Rb3La2AcSe6 (C2/m) | ML-r2SCAN+rVV10 | hole mass 1.42 m_e
vanadium pentoxide (V2O5) (No. 62), silicon incorporated on the vanadium sublattice (Si_V) | ML-HSE06 (remark: further charges may be stable) | transition level above valence band (0/-1) 2.05 eV
Ga5O6N (No. 12), temperature: 300 | ML-r²SCAN | mean lattice thermal conductivity with one isotope of each element at 300 K by the Boltzmann equation in r2SCAN 16.9 W/(m K)
lithium beryllium phosphate (LiBePO4) (No. 146), nitrogen incorporated on the oxygen sublattice (N_O) | ML-r2SCAN with HSE06 band edges (remark: further charges may be stable) | transition level above valence band (0/-1) 3.56 eV
Ra3Y2MoO9 (C2/c) | ML-HSE06 | electronic permittivity 4.29
Ba4Ti3O10 (No. 42), at T = 300 K | ML-r²SCAN | isotopically pure lattice thermal conductivity 3.7 W/(m K)
CH3FeO7S (No. 78) | ML-r2SCAN+rVV10 | shear modulus 23.9 GPa
NiCo2SnO6 (No. 1) | ML-r2SCAN+U and HSE06 | electronic permittivity 5.49
Zn3CoS4 (No. 215) | ML-HSE06 | predicted band gap 3.16 eV
Th3PuO8 (No. 166) | ML-r²SCAN | hole mass 5.1 m_e
Rh5Pt4 (No. 139) | ML-r²SCAN | formation energy -0.01 eV/atom
hafnium diselenide (HfSe2) (No. 164), fluorine incorporated on the selenium sublattice (F_Se), at the allowed chemical potentials that minimize its formation energy | ML-r2SCAN+rVV10 with HSE06 band edges (remark: further charges may be stable) | formation energy with Fermi level in mid gap 0.47 eV